{"compound": "AlTeO4", "space_group": "C2/m", "system": "Al migration by the interstitial mechanism, charge: 3, path: the easiest", "method": "ML-HSE06 on a learned potential's paths", "migration barrier [eV]": 1.02}
{"compound": "Ti2CO2", "space_group": "Pmmn", "method": "ML-r2SCAN+rVV10", "estimated band gap Eg [eV]": 0.00}
{"compound": "Na2SnTeO6", "space_group": "C2", "method": "ML-DFT (r2SCAN)", "estimated band gap Eg [eV]": 3.14}
{"compound": "a-Ta0.42Bi0.38Ti0.2O2.02", "method": "ML-DFT (r2SCAN)", "remark": "a learned potential made the glass", "low-frequency dielectric constant": 25.7}